Surrogate-model predictions

According to ML-predicted HSE06, the 1NN complex of Co at a site normally held by Si with a single Be interstitial in 3C-SiC has a binding energy for Co_Si(-1) + Be_i(+2) → Co_Si–Be_i(+1) of 2.1 eV.